These calculated values have been blurred a little, so none is exact.

Entry for a boron–chlorine defect pair (B_C–Cl_C) in 4H-SiC: approximate HSE06 hybrid DFT E_bind (B_C′ + Cl_C••• ⇌ (B_C-Cl_C)••, positive = bound) = 1.79 eV.
Going by approximate r2SCAN meta-GGA, the E_bind (N_B× + Vac_B′ ⇌ (N_B-Vac_B)′, positive = bound) for N on B's site next to a vacancy of B in h-BN (P63/mmc) (remark: v_B can rearrange into a lower defect) should be 1.06 eV.
Entry for a lithium–fluorine defect pair (Li_Zn–Fᵢ) in monoclinic InGaZnO₄ (P2/m, #10, an ordered alloy) (remark: Li_Zn–F_i can rearrange into a lower defect; F_i can rearrange into a lower defect): approximate PBE0 E_bind (Li_Zn′ + Fᵢ× ⇌ (Li_Zn-Fᵢ)′, positive = bound) = about 0.6 eV.
According to approximate PBE0, the E_bind (C_N′ + P_Si′ ⇌ (C_N-P_Si)′′, positive = bound) for a carbon–phosphorus defect pair (C_N–P_Si) in β-Si₃N₄ (P6₃/m, #176) equals about -0.03 eV.
Entry for a nitrogen–nitrogen defect pair (N_O–N_O) in hexagonal La₂O₃ (P-3m1, #164) (remark: a level of N_O–N_O may be missing): approximate r2SCAN meta-GGA E_bind (N_O′ + N_O′ ⇌ (N_O-N_O)′′, positive = bound) = about 0.0 eV.
The predicted E_bind (Fermi energy at mid-gap, positive = bound) for an aluminum–nitrogen defect pair (Al_Ga–Nᵢ) in GaN, using approximate HSE06 hybrid DFT, is 0.06 eV.
In approximate HSE06 hybrid DFT, the E_bind (Vac_Ga′ + Vac_N• ⇌ (Vac_Ga-Vac_N)×, positive = bound) associated with a gallium–nitrogen divacancy (Vac_Ga–Vac_N) in GaN is about 2.3 eV.
The approximate HSE06 hybrid DFT E_bind (F_O• + Ti_Hf′′ ⇌ (F_O-Ti_Hf)′, positive = bound) for F on O's site next to Ti on Hf's site in HfO2 (Pca21) is 0.54 eV.
